Machine-learning estimates, not calculations

{"formula": "Fm-3m Li2Se(110) on a P-3m1 CaCd2Sb2(0001) substrate", "xc": "ML-predicted r2SCAN+rVV10", "work of separation W_sep [J/m²]": 0.6}
{"formula": "Cu(111) on TiB(101) (FeB structure)", "xc": "ML-predicted r2SCAN+rVV10", "remark": "this method has passed no lab check, and failed one on pairs that react", "work of separation W_sep [J/m²]": 3.1}